Estimates for ideal, clean interfaces

ML-r2SCAN+rVV10 predicts that tetragonal Sr3Ti2O7(001)/rhombohedral CuGaO2(01-12) has an ideal work of separation of 0.91 J/m².
ML-r2SCAN+rVV10 predicts that D88 Ti5Si3(10-11)/orthorhombic Pd3Te2(010) has an ideal work of separation of 3.47 J/m².
ML-r2SCAN+rVV10 gives cubic Rb2O(110)/tetragonal ThOS(001) an ideal work of separation of 0.5 J/m².
ML-r2SCAN+rVV10 predicts that cubic HfRu(100)/trigonal SrMg2Sb2(0001) (remark: this method failed a lab check: work of separation) has an ideal work of separation of 2.45 J/m².
ML-r2SCAN+rVV10 predicts that half-Heusler LiAlSi(100)/orthorhombic RuAs2(101) has an ideal work of separation of 2.36 J/m².
ML-r2SCAN+rVV10 gives tetragonal CoSn2(101)/B2 NdCd(110) an ideal work of separation of 1.9 J/m².
ML-r2SCAN+rVV10 predicts that CsCl-type HoRh(111)/tetragonal LaOCl(001) (remark: this method failed a lab check: work of separation) has an ideal work of separation of 0.76 J/m².
ML-r2SCAN+rVV10 gives hexagonal SrAg5(10-10)/1T-PtTe2(0001) an ideal work of separation of 1.3 J/m².